# Predictions of a model fitted to DFT for materials that may not exist

Crystal, Space group, Functional, Resistivity–mean free path product (ρλ) [×10⁻¹⁶ Ω m²]
hexagonal SrPd3AuIn, P-6m2, ML-r2SCAN, 17
tetragonal Zr5Zn5GaCu4, P-4m2, ML-r2SCAN, 23